Estimated by a model fitted to DFT

## fcc Pt (110)/orthorhombic SrN₆ (011) stack
estimated r2SCAN+rVV10 results
remark: this method failed a lab check: work of separation
work of separation: 1.02 J/m²

## cubic Co₂MnSi (111)/hexagonal SrPd₅ (101̄0) stack
estimated r2SCAN+rVV10 results
work of separation: 3.9 J/m²

## V (110)/N-ended tungsten carbide-type TaN (101̄2)
estimated r2SCAN+rVV10 results
remark: this method has passed no lab check, and failed one on pairs that react
work of separation: 4.43 J/m²

## Ir (111)/LaInO₃ (100)
estimated r2SCAN+rVV10 results
remark: this method failed a lab check: a work of adhesion's change between two substrates
work of separation: 1.77 J/m²

## cubic PtSn₂ (110)/orthorhombic K₂Se₃ (110) stack
estimated r2SCAN+rVV10 results
remark: this method failed a lab check: work of separation
work of separation: 0.54 J/m²

## P42/mnm MoO2(100) on Pm-3m NdZn(100)
estimated r2SCAN+rVV10 results
work of separation: 2.66 J/m²

## cubic RbBr (110)/cubic antiperovskite Ca₃PN (110) stack
estimated r2SCAN+rVV10 results
work of separation: 0.61 J/m²

## marcasite-type CuSe₂ (010)/orthorhombic RbO (001) stack
estimated r2SCAN+rVV10 results
remark: this method failed a lab check: work of separation
work of separation: 0.35 J/m²

## orthorhombic Ag₂BaSnS₄ (001)/tetragonal HfO₂ (001) stack
estimated r2SCAN+rVV10 results
work of separation: 0.61 J/m²

## Pm-3m ScAl3(111) on Fm-3m TiN(100)
estimated r2SCAN+rVV10 results
work of separation: 1.64 J/m²

## tetragonal Mo₅Si₃ (110)/rhombohedral RbErO₂ (101̄4) stack
estimated r2SCAN+rVV10 results
remark: this method failed a lab check: work of separation
work of separation: 1.28 J/m²

## rhombohedral Ni₃S₂ (011̄2)/tetragonal AlInAs₂ (100) [zincblende (110)] stack
estimated r2SCAN+rVV10 results
remark: this method failed a lab check: work of separation
work of separation: 1.45 J/m²

## trigonal La₂O₂S (0001)/rhombohedral Ge₄As₂Te₇ (0001) stack
estimated r2SCAN+rVV10 results
work of separation: 0.48 J/m²

## tetragonal Zr₂Si (101)/hexagonal HfB₂ (112̄0) stack
estimated r2SCAN+rVV10 results
work of separation: 3.74 J/m²

## orthorhombic Ti₆Ge₅ (010)/cubic LuRh₂ (100) stack
estimated r2SCAN+rVV10 results
work of separation: 3.89 J/m²

## monoclinic Pt₅Se₄ (001)/cubic RbCaF₃ (110) stack
estimated r2SCAN+rVV10 results
remark: this method failed a lab check: work of separation
work of separation: 0.62 J/m²